Surrogate-model predictions for possibly hypothetical materials:

La6ZnTe3O2 (P-3) / ML-r²SCAN+rVV10 / absorptive part of the interband relative permittivity at 1.5 eV 9.6
Pd3Sb (Pmmn) / ML-DFT-r2SCAN / absorptive part of the interband relative permittivity at 1.5 eV 17.5
ZrSn (Pnma) / ML-DFT-r2SCAN / absorptive part of the interband relative permittivity at 1.5 eV 23.1
CaB3Sb2Ru6 (Immm) / ML-DFT-r2SCAN / absorptive part of the interband relative permittivity at 1.5 eV 20.1
Cd4Pt5Sn6 (R3m) / ML-DFT-r2SCAN / absorptive part of the interband relative permittivity at 1.5 eV 15.0
BiCr2MoO8 (Cmmm) / ML-DFT-r2SCAN / absorptive part of the interband relative permittivity at 1.5 eV 2.36
Ag2AlSi2 (C2/m) / ML-DFT-r2SCAN / absorptive part of the interband relative permittivity at 1.5 eV 25.1
NiAuBeAl (F-43m) / ML-DFT-r2SCAN / absorptive part of the interband relative permittivity at 1.5 eV 4.21